ML-DFT-r2SCAN gives orthorhombic Ca4NiRh3 (Pmm2, orthorhombic) a free-carrier plasma frequency of 3.04 eV.
ML-r2SCAN+rVV10 predicts that trigonal Ge3Bi2 (P-3m1, trigonal) has a K0 of 40.3 GPa.
ML-DFT-HSE06 predicts that glassy Si–Ta–Mg–O–N (26.9 at.% Si, 7.7 at.% Ta, 2.2 at.% Mg, 38.5 at.% O and 24.6 at.% N) (remark: a learned potential made the glass) has a predicted Eg (with band tails) of 3.35 eV.
ML-r2SCAN+rVV10 predicts that two-layer MoO3 (remark: this method failed a lab check) has a work of separation W_sep of 0.381 J m-2.